# Learned estimates of DFT results for real and hypothetical materials

| compound | symmetry | theory | sound velocity v_T (shear mode) [km s⁻¹] |
|---|---|---|---|
| Hf2TiSiNiRh | Ima2 | ML-r2SCAN | 2.77 |
| BaPtAuAs2 | P4/nmm | ML-r2SCAN | 1.91 |
| SnIr2Si | C2/m | ML-r2SCAN | 2.41 |
| YMgAlSi2 | I-4m2 | ML-r2SCAN | 3.67 |
| C11H16O2S5 | P21 | ML-r²SCAN+rVV10 | 1.85 |
| LaCa4Pd5 | P4/mmm | ML-r2SCAN | 1.93 |
| TiCoScPt | Pmmm | ML-r2SCAN | 2.68 |
| KBa2VO6 | Fm-3m | ML-r2SCAN | 2.54 |
| Ni5RuRh4 | C2/m | ML-r2SCAN | 3.24 |
| Sr2MgN2 | P21/c | ML-r2SCAN | 2.91 |
| Mn2AsS2 | C2/m | ML-r2SCAN | 2.54 |
| MnVRh6 | P4132 | ML-r2SCAN | 3.42 |
| Zr7Mn7Ni21Se7S33 | P4/nmm | ML-r2SCAN | 2.83 |
| Ba2CuGeSi2 | C2 | ML-r2SCAN | 2.73 |
| MnFeGe2 | P4/mmm | ML-r2SCAN | 2.45 |
| Pr10C4Br15 | P-1 | ML-r²SCAN+rVV10 | 1.68 |
| Ta6NbVZnRu | C2/m | ML-r2SCAN | 2.29 |
| Sc14Co2SnSb8 | Immm | ML-r2SCAN | 2.92 |
| Li4Ca3Sb4 | Immm | ML-r²SCAN+rVV10 | 2.79 |
| Y3WO7 | C2221 | ML-r²SCAN+U | 3.48 |
| Pd2HfO6 | Pbcn | ML-r2SCAN | 3.28 |
| Li26Al5Cu5 | P-3m1 | ML-r2SCAN | 3.10 |
| LiBaBiS3 | Pnma | ML-r²SCAN+rVV10 | 2.28 |
| Pt5InSi | P4/mmm | ML-r2SCAN | 2.11 |
| Y2ScPdO | P-42m | ML-r2SCAN | 2.60 |
| Nb4GeN3 | P63/mmc | ML-r2SCAN | 3.67 |
| Sc2TeS2 | I41md | ML-r²SCAN+rVV10 | 2.85 |
| Mg4Ru2GeP | P-6m2 | ML-r2SCAN | 3.17 |
| CsRbBaSrP2 | P-62m | ML-r²SCAN+rVV10 | 1.70 |
| Ba6Mn2Ga | Fmmm | ML-r²SCAN+rVV10 | 1.43 |
| YSc2Ni4Zn4 | P1 | ML-r2SCAN | 2.46 |
| Mn4ClO6F3 | P-1 | ML-r²SCAN+U | 3.22 |